Every entry in this file is a machine-learned estimate of what the listed functional would return, not a calculated or measured result. Some random noise has been added.

For reference, the surrogate r2SCAN bulk-to-interface segregation energy for Bi substituting for Si located at the Si(001)/YPd3 boundary (remark: an idealized interface) is -1.28 eV.
Going by surrogate HSE06, the complex binding energy (sum of the two neutral formation energies minus that of the neutral pair) for the 1NN complex of Sr at a site normally held by Si with substitutional Ag in Si should be 2.1 eV.
The surrogate r2SCAN data give the interface segregation energy (referenced to the dopant inside the semiconductor, negative if the best interface site attracts it) for the Se-on-Ge substitution at the interface of Yb on Ge(110) (remark: an idealized interface) as about -4.39 eV.
The surrogate r2SCAN data give the best-site segregation energy (interface minus semiconductor interior) for a single N atom replacing Si at the interface of TiIr on Si(001) (remark: an idealized interface) as about -3.2 eV.
Q: What is the surrogate r2SCAN relaxed separation work (lower of the values for leaving the impurity on the film or on the substrate) for ZrO2-ended BaZrO3(001) (cubic perovskite structure) covered first with a sheet density of 5.7e14 C atoms per cm² and then with Cu(001) (remark: not checked against measurements)? A: about 0.60 J/m².
Here the total cluster binding energy for a dopant-vacancy complex of composition NC2V in Ge (Fd-3m) (remark: all defects neutral) is given by surrogate HSE06 as 2.1 eV.
Surrogate HSE06 predicts the capture energy (drop in energy on adding one neutral interstitial to the neutral cluster) for a vacancy whose nearest neighbours include three N in germanium with W at an interstitial site attached to be 4.3 eV.
The surrogate HSE06 defect-defect binding energy for interstitial Fe with O on the Sb sublattice as its nearest neighbour in zinc-blende GaSb (remark: all defects neutral) is 2.0 eV.
This section concerns B substituting for Si located at the Si(001)/amorphous Sc0.9Al0.1O1.5 boundary (remark: an idealized interface; a learned potential made the glass), whose segregation energy (dopant energy at the best interface site minus that inside the semiconductor) in surrogate r2SCAN is -0.5 eV.
Method: surrogate HSE06; property: binding energy (neutral pair relative to its separate neutral parts, positive if bound); structure: the S-on-N substitution and one Al atom in an interstitial position side by side in BN (F-43m); value: 0.20 eV.
When substitutional Ga on the Si site at the interface of Si(001) with an overlayer of amorphous ScTaO4 (remark: an idealized interface; a learned potential made the glass) is treated with surrogate r2SCAN, the segregation energy (energy change on moving the dopant from inside the semiconductor to its most stable interface site) is -0.20 eV.
Surrogate HSE06 predicts the neutral-state binding energy for W on the Te sublattice and a single Li adatom in adjacent positions in the monolayer MoTe2 lattice to be about 1.4 eV.
In the surrogate HSE06 description of interstitial S adjacent to one P atom in place of a host Ti atom in tetragonal SrTiO3 (remark: all defects neutral), the binding energy is about 3.6 eV.
For the cluster binding energy (isolated neutral vacancy and dopants minus the neutral cluster) of the Zn3NV cluster in germanium, surrogate HSE06 yields 4.35 eV.
With the surrogate HSE06 functional, the defect-pair binding energy for a single Ga atom replacing Si adjacent to a substitutional Ru atom in silicon (remark: all defects neutral) works out to about -0.2 eV.
Based on surrogate HSE06, the total cluster binding energy for a cluster of one C and one Sb substituted next to a vacancy in silicon (remark: all defects neutral) is estimated at 2.4 eV.
